# ML estimates for known or invented materials

Calculations on monoclinic K<sub>2</sub>Cr<sub>2</sub>O<sub>7</sub> (C2/c) with ML-r2SCAN + spin-orbit coupling yield an electronic band gap at the r2SCAN+SOC level of 2.96 eV.

Calculations on (Al2H6)(HPO3F)2 (C2/c) with ML-r2SCAN + spin-orbit coupling yield an electronic band gap at the r2SCAN+SOC level of 6.15 eV.

With ML-r2SCAN + spin-orbit coupling, we obtain for triclinic ZnGaAlTeS<sub>3</sub> (P1) an electronic band gap at the r2SCAN+SOC level of 2.47 eV.

Calculations on monoclinic PbSnCl<sub>4</sub> (Cm) with ML-r2SCAN + spin-orbit coupling yield an electronic band gap at the r2SCAN+SOC level of 2.55 eV.

Calculations on Ca6H10Cl5 (P21) with ML-r2SCAN + spin-orbit coupling yield an electronic band gap at the r2SCAN+SOC level of 0.70 eV.

With ML-r2SCAN + spin-orbit coupling, we obtain for tetragonal ordered CaBr<sub>1.5</sub>Cl<sub>0.5</sub> (P-4m2) an electronic band gap at the r2SCAN+SOC level of 5.14 eV.

Calculations on triclinic C<sub>16</sub>H<sub>13</sub>N<sub>3</sub> (P-1) with ML-r2SCAN + spin-orbit coupling yield an electronic band gap at the r2SCAN+SOC level of 2.56 eV.

With ML-r2SCAN + spin-orbit coupling, we obtain for trigonal KCaRhCl<sub>6</sub> (P-31c) an electronic band gap at the r2SCAN+SOC level of 2.19 eV.

With ML-r2SCAN + spin-orbit coupling, we obtain for monoclinic ordered Rb<sub>2</sub>Sn<sub>0.5</sub>Ge<sub>0.5</sub>N<sub>2</sub> (P2) an electronic band gap at the r2SCAN+SOC level of 1.65 eV.

With ML-r2SCAN + spin-orbit coupling, we obtain for triclinic Cs<sub>8</sub>K<sub>8</sub>Pb<sub>15</sub>OsCl<sub>48</sub> (P1) an electronic band gap at the r2SCAN+SOC level of 1.15 eV.

Calculations on monoclinic C<sub>5</sub>H<sub>7</sub>Cl<sub>3</sub>Ta<sub>2</sub>O (P2<sub>1</sub>/c) with ML-r2SCAN + spin-orbit coupling yield an electronic band gap at the r2SCAN+SOC level of 1.65 eV.

With ML-r2SCAN + spin-orbit coupling, we obtain for rhombohedral ZnSnO<sub>3</sub> (R-3) an electronic band gap at the r2SCAN+SOC level of 2.16 eV.

With ML-r2SCAN + spin-orbit coupling, we obtain for monoclinic ordered Ca<sub>3</sub>BiAs<sub>0.5</sub>P<sub>0.5</sub> (P2<sub>1</sub>/c) an electronic band gap at the r2SCAN+SOC level of 1.01 eV.

With ML-r2SCAN + spin-orbit coupling, we obtain for tetragonal ordered Mg<sub>0.5</sub>Zn<sub>0.5</sub>Se (I-42d) an electronic band gap at the r2SCAN+SOC level of 2.51 eV.

With ML-r2SCAN + spin-orbit coupling, we obtain for LiZr2(AsO4)3 (R-3c) an electronic band gap at the r2SCAN+SOC level of 4.75 eV.

With ML-r2SCAN + spin-orbit coupling, we obtain for OsO2F3 (Pc) an electronic band gap at the r2SCAN+SOC level of 0.97 eV.

With ML-r2SCAN + spin-orbit coupling, we obtain for cubic GaF<sub>3</sub> (Im-3) an electronic band gap at the r2SCAN+SOC level of 6.25 eV.

Calculations on orthorhombic Na(NH<sub>3</sub>)Cl (Cmc2<sub>1</sub>) with ML-r2SCAN + spin-orbit coupling yield an electronic band gap at the r2SCAN+SOC level of 5.13 eV.

With ML-r2SCAN + spin-orbit coupling, we obtain for trigonal Ac<sub>2</sub>GeBr<sub>2</sub> (P-3m1) an electronic band gap at the r2SCAN+SOC level of 0.68 eV.

Calculations on tetragonal MgSb<sub>2</sub>O<sub>4</sub> (P4<sub>2</sub>/mbc) with ML-r2SCAN + spin-orbit coupling yield an electronic band gap at the r2SCAN+SOC level of 2.79 eV.

Calculations on monoclinic NaCe<sub>4</sub>Tl<sub>7</sub>I<sub>16</sub>Br<sub>8</sub> (P2<sub>1</sub>/c) with ML-r2SCAN + spin-orbit coupling yield an electronic band gap at the r2SCAN+SOC level of 0.73 eV.

Calculations on Rb2As2Ge (Fmmm) with ML-r2SCAN + spin-orbit coupling yield an electronic band gap at the r2SCAN+SOC level of 1.04 eV.

Calculations on monoclinic MgB<sub>2</sub>Se<sub>4</sub> (P2<sub>1</sub>/c) with ML-r2SCAN + spin-orbit coupling yield an electronic band gap at the r2SCAN+SOC level of 2.70 eV.

Calculations on orthorhombic Na<sub>3</sub>InSb<sub>2</sub> (Ibam) with ML-r2SCAN + spin-orbit coupling yield an electronic band gap at the r2SCAN+SOC level of 0.48 eV.